Machine-learning estimates, not calculations

{"formula": "Pt2Ge(10-11) (P-62m)/Ag3Sn(001) (Pmmn) interface", "xc": "surrogate r2SCAN+rVV10", "work of separation [J/m²]": 2.23}
{"formula": "PtGe(001) (Pnma)/LaSF(101) (P4/nmm) interface", "xc": "surrogate r2SCAN+rVV10", "remark": "this method failed a lab check: work of separation", "work of separation [J/m²]": 0.83}
{"formula": "YF3(101) (Pnma)/CaZnF4(112) (I41/a) interface", "xc": "surrogate r2SCAN+rVV10", "work of separation [J/m²]": 0.93}
{"formula": "MnIr(112) (P4/mmm)/GeTe(11-20) (R3m) interface", "xc": "surrogate r2SCAN+rVV10", "remark": "this method failed a lab check: work of separation", "work of separation [J/m²]": 2.28}
{"formula": "TbZn(110) (Pm-3m)/ScAlN2(100) (Pmc21) [wurtzite (11-20)] interface", "xc": "surrogate r2SCAN+rVV10", "remark": "this method failed a lab check: work of separation", "work of separation [J/m²]": 1.87}
{"formula": "Cmcm TaB(001) on Fm-3m Yb(110)", "xc": "surrogate r2SCAN+rVV10", "work of separation [J/m²]": 2.35}
{"formula": "Pmmm KAuO2(010) on P63mc InN(11-20)", "xc": "surrogate r2SCAN+rVV10", "work of separation [J/m²]": 0.44}
{"formula": "Ru(10-10) (P63/mmc)/PrMg(110) (Pm-3m) interface", "xc": "surrogate r2SCAN+rVV10", "work of separation [J/m²]": 3.76}
{"formula": "Pm-3m CoGa(111) on Pm-3m YbIn(111)", "xc": "surrogate r2SCAN+rVV10", "work of separation [J/m²]": 2.96}
{"formula": "Pb(001) on PtCoO2(11−20) (delafossite structure)", "xc": "surrogate r2SCAN+rVV10", "remark": "this method has passed no lab check, and failed one on pairs that react", "work of separation [J/m²]": 1.65}
{"formula": "TaNi2(112) (I4/mmm)/Pd3S(110) (Cmcm) interface", "xc": "surrogate r2SCAN+rVV10", "work of separation [J/m²]": 4.42}
{"formula": "NiSb2(010) (Pnnm)/SiS2(010) (Ibam) interface", "xc": "surrogate r2SCAN+rVV10", "remark": "this method failed a lab check: work of separation", "work of separation [J/m²]": 0.23}
{"formula": "P63/mmc CuS(0001) on P4/mbm Mo3B2(110)", "xc": "surrogate r2SCAN+rVV10", "work of separation [J/m²]": 3.85}
{"formula": "RuO2(110) (P42/mnm)/Ta(110) (Im-3m) interface", "xc": "surrogate r2SCAN+rVV10", "work of separation [J/m²]": 4.96}
{"formula": "AgBr(100) (Fm-3m)/CaGeN2(001) (I-42d) interface", "xc": "surrogate r2SCAN+rVV10", "work of separation [J/m²]": 0.93}
{"formula": "Pd(001)/Zr-terminated SrZrO3(010) interface", "xc": "surrogate r2SCAN+rVV10", "remark": "this method failed a lab check: a work of adhesion's change between two substrates", "work of separation [J/m²]": 1.46}
{"formula": "HgIn(10-14) (R-3m)/MoTe2(001) (P21/m) interface", "xc": "surrogate r2SCAN+rVV10", "work of separation [J/m²]": 0.62}
{"formula": "CdP2(100) (Pna21)/Gd3NbO7(010) (Cmcm) interface", "xc": "surrogate r2SCAN+rVV10", "work of separation [J/m²]": 0.58}
{"formula": "NiSb2(101) (Pnnm)/Nb5B6(010) (Cmmm) interface", "xc": "surrogate r2SCAN+rVV10", "work of separation [J/m²]": 2.99}
{"formula": "Immm V3B4(001) on Pm-3m LaZn(110)", "xc": "surrogate r2SCAN+rVV10", "work of separation [J/m²]": 3.21}
{"formula": "C2/c Nb2O5(111) on P42/mnm SnO2(110)", "xc": "surrogate r2SCAN+rVV10", "work of separation [J/m²]": 0.95}
{"formula": "P63mc ZnO(10-10) on Pnma NaMgF3(010)", "xc": "surrogate r2SCAN+rVV10", "work of separation [J/m²]": 0.97}
{"formula": "V8N(110) (P42/mnm)/Nd2O2Te(103) (I4/mmm) interface", "xc": "surrogate r2SCAN+rVV10", "remark": "this method failed a lab check: work of separation", "work of separation [J/m²]": 2.03}
{"formula": "SrGd2O4(100) (Pnma)/SrZnO2(001) (Pnma) interface", "xc": "surrogate r2SCAN+rVV10", "work of separation [J/m²]": 1.06}